Learned estimates of DFT results for materials that may not exist:

[ML-r2SCAN meta-GGA] ZrTi2Fe2Rh3Ge3 (space group P3m1): largest atomic magnetic moment = 2.19 Bohr magnetons
[ML-r2SCAN meta-GGA] Pt8Au2Ge (space group C2/m): D(EF) with spin-orbit interaction = 0.80 per eV per atom
[ML-r2SCAN meta-GGA] Zr2Ni2Au (space group P4/mbm): negative ratio of transverse to axial strain = 0.319
[ML-r²SCAN+rVV10] Sr3Ga2Se6 (space group C2/c), T/K = 300: frequency at 50% cumulative lattice thermal conductivity = 29.4 cm-1
[ML-r2SCAN meta-GGA] NiPdScF7 (space group P1): estimated lowest direct bandgap = 1.71 eV
[ML-r2SCAN meta-GGA] Ca4Ge5Si2 (space group P2/m): real part of the dielectric function at 633 nm = 1.3
[ML-r²SCAN+U] Pb2V(PO4)3 (space group C2/c), T/K = 300: median free path ℓ of the phonons that carry heat = 2.40 nm
[ML-r²SCAN+rVV10 with HSE06 band edges] hexagonal ZnO(11-20)/cubic Si(110) heterojunction, fit 2: conduction band discontinuity ΔEc (positive if higher in ZnO) = -0.75 eV
[ML-r2SCAN meta-GGA] LiV3O8 (space group P2_1/c): vibrational free energy at 1000 K = -181 meV/atom
[ML-r2SCAN meta-GGA] Ta2W3Sn (space group P4/nmm): unscreened plasma energy of the conduction electrons = 3.55 eV
[ML-r²SCAN+rVV10 shifted to the HSE06 gap] CsDySe2 (space group R-3m): photon energy at which the direct absorption coefficient reaches 1 μm⁻¹ = 3.34 eV
[ML-r2SCAN meta-GGA] LiLaAlPdRh (space group P-1): elastic stiffness constant C66 = 31.7 GPa